# Predictions of a model fitted to DFT (not simulated directly)

cubic Rb2LiCeCo2Br10 [Fm-3m, no. 225]; ML-r²SCAN+U; electron DOS effective mass 14.4 m_e
tetragonal Lu2Sn2O7 [P41212, no. 92], neutral vacancy on the Sn sublattice (VSn), Sn-rich; ML-r2SCAN; change in net magnetic moment 0.02 μ_B
orthorhombic Sr3RuO5 [Pmma, no. 51]; ML-r2SCAN; energetic preference for ferromagnetism over the lowest-lying alternative ordering -5 meV per magnetic atom
monoclinic NbN2Cl2 [C2/m, no. 12]; ML-r²SCAN+rVV10; vibrational Helmholtz energy A_vib at 600 K -97 meV atom⁻¹
monoclinic Be2LaTaO6 [Pc, no. 7]; ML-r2SCAN; vibrational zero-point energy 81 meV atom⁻¹
Pt(111) on MoN-ended MoN(11−20) (δ-MoN structure); ML-r²SCAN+rVV10 (remark: this method failed a lab check); work of adhesion (capped at twice the metal surface energy) 3.84 J/m2
orthorhombic Al3V3Ir5Pd10 [Pmma, no. 51]; ML-r2SCAN; ρ_0 × λ 17.8 ×10⁻¹⁶ Ω m²
monoclinic NdYZn5Pb [Cm, no. 8]; ML-r2SCAN; interband contribution to ε_2 at 1.25 eV 33.5
VSi2 on GaN(000-1); ML-r²SCAN with HSE06 band edges (remark: this method failed a lab check); hole barrier height 2.84 eV
triclinic C11H12N2Ir3Cr [P-1, no. 2]; ML-r²SCAN+rVV10; density 4.33 g cm⁻³
tetragonal YSc10In2Ga2Cu9 [P-4m2, no. 115]; ML-r2SCAN; interband contribution to ε_2 at 3 eV 10.6
orthorhombic Ca3RuO5 [Pmma, no. 51]; ML-r2SCAN; magnetic polarization J 0.003 T
triclinic Fe4Ni2H9Br2ClO9 [P-1, no. 2]; ML-HSE06; predicted smallest direct band-gap energy E_g,dir 3.16 eV
tetragonal LaSc3Mg4 [P4/mmm, no. 123]; ML-r2SCAN; bare Drude plasma energy 2.71 eV
monoclinic C12H8O2S [P21, no. 4], at 300 K; ML-r2SCAN; median mean free path of heat carriers 12.7 nm
La2Pt4AgGe3 [P-4m2]; ML-r2SCAN; interband contribution to ε_2 at 3 eV 11.0